# Predictions of a model fitted to DFT for real and hypothetical materials (not calculations)

ML-r²SCAN+rVV10 run on Tl3CeAs2S6 (space group C2/m) finished: heat of formation = -0.74 eV/atom
an ML model of the study of a defect (r²SCAN, against HSE06's band edges, with one trapped carrier's self-interaction removed) run on Al3Mg9Si3N13 (space group P2_12_12_1), In on the Mg site (remark: further charges may be stable) finished: defect formation energy at mid-gap under the most favorable growth conditions = 0.80 eV
ML-r²SCAN+rVV10 run on ScYBr3 (space group Pbam) finished: heat of formation = -1.69 eV/atom
ML-r2SCAN meta-GGA run on Na2IrInH6 (space group P-3m1) finished: average electron effective mass = 0.48 mₑ
ML-r²SCAN with HSE06 band edges run on Zr3Si2 on O-terminated diamond(110) (remark: this method failed a lab check) finished: electron injection barrier = 3.20 eV
ML-r2SCAN meta-GGA run on Ce2H2SeSO10 (space group P2_1) finished: effective mass (holes) = 21.1 mₑ
ML-r2SCAN meta-GGA run on Rb4NaPtO3(NH)(NH2) (space group P-1) finished: r2SCAN-calculated ε_inf = 3.03
ML-r2SCAN meta-GGA run on Zn2AgFe (space group P4/mmm) finished: unscreened plasma frequency = 5.16 eV
ML-r²SCAN, from the Fermi surface run on InZn2Mn2Ca (space group F-43m) finished: mean intraband plasma frequency = 3.34 eV
ML-r2SCAN meta-GGA run on a-SiO2/(Pr,Sn)O_x/a-HfO2 (Pr:Sn = 75:25 in the interlayer) (remark: a learned potential made the glass; this method failed a lab check; the HfO2 is largely crystalline) finished: shift in threshold voltage = -0.490 V
ML-r2SCAN meta-GGA run on amorphous Si0.55Sr0.33Hf0.12OxNy (N/(N+O) = 0.6) (remark: a learned potential made the glass) finished: static relative permittivity = 11.8
ML-HSE06 + spin-orbit coupling run on GaSb0.4375As0.5625/MgTe0.0625Se0.9375 heterojunction on a (001) InP substrate (remark: this method failed a lab check) finished: barrier height for electrons going from GaAs0.5625Sb0.4375 to MgSe0.9375Te0.0625 = 0.53 eV
ML-r2SCAN meta-GGA run on Al3Zr/a-ZrO2 stack (remark: a learned potential made the glass) finished: unrelaxed work of adhesion = 2.10 J m⁻²
ML-r2SCAN meta-GGA run on CuIrNi6 (space group Cmmm), (131) surface plane finished: surface energy γ = 2.11 J m⁻²
ML-r²SCAN+U run on Ba2Sr2ThMn3O12 (space group P-1) finished: average electron effective mass = 0.63 mₑ
ML-r²SCAN+U run on Al2Mg6Yb2Se3O20 (space group R-3m) finished: bulk modulus K = 164 GPa
ML-r2SCAN meta-GGA run on CaS3O10 (space group P2_1/c), temperature: 300 finished: isotopically pure average lattice thermal conductivity at 300 K (r2SCAN, BTE) = 0.95 W/m-K
ML-r2SCAN meta-GGA run on AgLuSe2 (space group C2/m), (021) surface plane finished: VBM depth below vacuum = 5.53 eV
ML-r²SCAN+rVV10 run on monolayer WSe2 on In(101) finished: rigid work of separation = 0.39 J m⁻²
ML-r2SCAN meta-GGA run on CaInZr4N7 (space group P63mc), (11-20) surface finished: surface energy γ = 1.65 J m⁻²
ML-r²SCAN+U run on V2PuRbO8 (space group C2/m) finished: bulk modulus K = 30.6 GPa
ML-HSE06 + spin-orbit coupling run on Ga0.6875In0.3125As/Ga0.25Al0.75As heterojunction on a (001) Ge substrate (remark: this method failed a lab check) finished: barrier height for electrons going from In0.3125Ga0.6875As to Al0.75Ga0.25As = 0.53 eV
ML-r²SCAN+U and HSE06 run on TiHf7O16 (space group P-4) finished: static dielectric constant = 27.9
ML-r2SCAN meta-GGA run on MgBa4B3O12 (space group P-3) finished: bulk modulus K = 76 GPa
an ML model of a dielectric-dependent hybrid + spin-orbit coupling run on NaTaO3/NaSbO3 heterojunction on a (001) BaSnO3 substrate (remark: this method failed a lab check) finished: barrier height for holes going from NaTaO3 to NaSbO3 = 0.36 eV
ML-r²SCAN on a learned potential's paths run on PtV3 (space group Pm-3n), migration of the vanadium vacancy, path: the easiest finished: barrier height for migration = 0.76 eV
ML-r²SCAN+rVV10 run on amorphous Ta56Sr34Y6Al4 oxide (remark: a learned potential made the glass) finished: formation energy E_f = -3.24 eV/atom
ML-r2SCAN meta-GGA run on amorphous As93Ti7 oxide (remark: a learned potential made the glass) finished: energy of formation = -1.86 eV/atom
ML-r2SCAN meta-GGA run on RbBSe3 (space group P2_1/c) finished: effective mass (holes) = 1.39 mₑ
ML-r²SCAN+rVV10 run on 2L-Zr2TlS3 (remark: this method failed a lab check) finished: interlayer separation energy = 0.371 J m⁻²
ML-r²SCAN+rVV10 run on amorphous Ge29S45Se26 (remark: a learned potential made the glass) finished: dens. = 3.14 g/cm3
ML-r²SCAN+rVV10 with HSE06 band edges run on orthorhombic SrBi2Ta2O9(100)/cubic Cu3TaSe4(100) heterointerface finished: barrier height for holes going from SrBi2Ta2O9 to Cu3TaSe4 = -2.27 eV